Approximate values: calculated results with some random noise added.

For Al on Si's site next to interstitial H in ZrSiO4 (I41/amd), the approximate PBE0 (1+/0) defect level above the top of the valence band is about 0.7 eV.
In the approximate r²SCAN+rVV10 with HSE06 band edges description of cubic LiCl(100)/orthorhombic perovskite BaTiO₃(100), the valence band offset (LiCl relative to BaTiO₃) is about 0.5 eV.
If you need the n-SBH change for interstitial Se in the amorphous film of an a-Ti₀.₅₀(Si,Ge)0.50/Si₀.₅Ge₀.₅ contact (site 3, 3 Ti, 2 Ge and 2 Si neighbors, sample 17), approximate HSE06 with spin–orbit coupling gives about -0.06 eV.
Approximate PBE0 (2-/3-) defect level above the top of the valence band for a C-on-Al substitution complexed with a Si-on-Al substitution in α-aluminum(III) oxide (remark: C_Al–Si_Al(-2) has rearranged away from the named sites; the host may rearrange around C_Al–Si_Al(-2); C_Al–Si_Al(-3) has rearranged away from the named sites; the host may rearrange around C_Al–Si_Al(-3)): 6.34 eV.
This section concerns WSi₂N₄ monolayer on a PtTe₂ electrode, whose unrelaxed work of separation W_sep in approximate r²SCAN+rVV10 is 0.3 J/m².
The value we adopt for the approximate r2SCAN meta-GGA energy to transfer the dopant from the Al₀.₂₅Ga₀.₇₅As interior to the interface of substitutional N on the As site at the Al₀.₂₅Ga₀.₇₅As/GaAs(001) interface (1.56×10¹⁴ cm⁻²) is -0.1 eV.
